Task: estimate the ML-r²SCAN result for a Li<sub>4</sub>Y<sub>2</sub>Sc<sub>2</sub>V<sub>9</sub>S<sub>24</sub>(12-3) slab (P2, #3).
Answer: surface energy 0.5 J m⁻²

Q: What does ML-r2SCAN+rVV10 give for a Ba<sub>11</sub>As<sub>4</sub>Se<sub>5</sub>(010) slab (Cc, #9)?
A: The surface energy is 0.7 J m⁻².

Task: estimate the ML-r²SCAN result for a Rb<sub>2</sub>Mg<sub>5</sub>B<sub>4</sub>N<sub>8</sub>(010) slab (C2/c, #15).
Answer: surface energy 0.9 J m⁻²

Task: estimate the ML-r2SCAN+rVV10 result for a Zn<sub>2</sub>SbI(001) slab (Pna2<sub>1</sub>, #33).
Answer: surface energy 0.3 J m⁻²

Q: What does ML-r²SCAN give for the (121) surface of Li3Ce7Ge2S8 (P-1)?
A: The surface energy is 0.6 J m⁻².

Q: What does ML-r2SCAN+rVV10 give for the (100) face of Hg1 Sc2 Se4 (Fd-3m)?
A: The surface energy is 0.6 J m⁻².

Q: What does ML-r²SCAN give for the (110) surface of Mn2Co5SiP2 (P4/mbm)?
A: The surface energy is 2.0 J m⁻².

Task: estimate the ML-r2SCAN+U+rVV10 result for the (111) facet of Sn<sub>6</sub>MoO<sub>8</sub> (tin molybdenum oxide) (Fm-3m, #225).
Answer: surface energy 0.4 J m⁻²

Q: What does ML-r2SCAN+rVV10 give for a C<sub>18</sub>H<sub>10</sub>CuN<sub>4</sub>O<sub>4</sub>(2-12) slab (P-1, #2)?
A: The surface energy is 0.2 J m⁻².

Task: estimate the ML-r2SCAN+rVV10 result for a ScSiBi<sub>4</sub>(10-11) slab (P-3, #147).
Answer: surface energy 0.5 J m⁻²

Task: estimate the ML-r²SCAN result for a niobium monophosphide(0001) slab (P-6m2, #187).
Answer: surface energy 2.7 J m⁻²

Q: What does ML-r2SCAN+rVV10 give for the (010) facet of Ba<sub>4</sub>Y<sub>2</sub>O<sub>9</sub> (barium yttrium oxide) (P1, #1)?
A: The surface energy is 0.9 J m⁻².

Q: What does ML-r2SCAN+rVV10 give for an intermetallic HfAu<sub>2</sub>(010) slab (Cmcm, #63)?
A: The surface energy is 1.8 J m⁻².

Task: estimate the ML-GGA-PBEsol result for the (110) facet of BaAu<sub>2</sub>Ge<sub>2</sub> (barium gold germanide) (P4/nmm, #129).
Answer: surface energy 0.8 J m⁻²

Q: What does ML-r²SCAN give for the (110) surface of NiSn (P213)?
A: The surface energy is 0.7 J m⁻².

Task: estimate the ML-r2SCAN+rVV10 result for the (101) facet of K<sub>3</sub>GaSb<sub>2</sub> (potassium gallium antimonide) (Ibam, #72).
Answer: surface energy 0.3 J m⁻²